compound & space group & theory & predicted VBM–CBM gap [eV] \\
\hline
KLiS & P21/c & ML-r²SCAN+rVV10 & 3.62 \\
Rb5Al3F14 & P21/c & ML-r²SCAN+U & 7.40 \\
V3Ga21Co8Pt16 & Pm-3m & ML-DFT-r2SCAN & 0.00 \\
LuMgPd2 & P4/mmm & ML-DFT-r2SCAN & 0.00 \\
SrLa3Te4 & R-3m & ML-r²SCAN+rVV10 & 0.00 \\
W18MoNS34 & P3m1 & ML-r²SCAN+rVV10 & 0.32 \\
Zr2V9Zn2GaW6 & Cmm2 & ML-DFT-r2SCAN & 0.00 \\
Rb5FeCu2Br5F6 & P1 & ML-r²SCAN+U+rVV10 & 0.43 \\